# Values estimated by a neural network for known or invented materials (not simulated directly)

At the ML-r2SCAN with HSE06's shift level, amorphous 75.3SiO$_2$–17.6Al$_2$O$_3$–7.1GeO$_2$ (mol%) (remark: a learned potential made the glass; this method failed a lab check) shows a n(633 nm) of 1.513. According to ML-r2SCAN with HSE06's shift, amorphous In62Ca38 oxide (remark: a learned potential made the glass; this method failed a lab check) has a n(633 nm) of 2.024. At the ML-r2SCAN with HSE06's shift level, amorphous SiO$_{0.743}$N$_{0.838}$ (remark: a learned potential made the glass; this method failed a lab check) shows a n(633 nm) of 1.790. At the ML-r2SCAN with HSE06's shift level, amorphous 38.5ZnO–33SiO$_2$–9.9Y$_2$O$_3$–18.7TiO$_2$ (mol%) (remark: a learned potential made the glass; this method failed a lab check) shows a n(633 nm) of 1.877. According to ML-r2SCAN with HSE06's shift, amorphous Sb57Si24Sn19 oxide (remark: a learned potential made the glass; this method failed a lab check) has a n(633 nm) of 1.921. At the ML-r2SCAN with HSE06's shift level, amorphous 26.6In$_2$O$_3$–30.4SnO$_2$–27.8SrO–15.2SiO$_2$ (mol%) (remark: a learned potential made the glass; this method failed a lab check) shows a n(633 nm) of 1.937. At the ML-r2SCAN with HSE06's shift level, amorphous 72.4Ga$_2$O$_3$-15.5ZnO-12.1SnO$_2$ (mol%) (remark: a learned potential made the glass; this method failed a lab check) shows a n(633 nm) of 1.916. According to ML-r2SCAN with HSE06's shift, amorphous Sn79Ge9Y8In4 oxide (remark: a learned potential made the glass; this method failed a lab check) has a n(633 nm) of 2.048.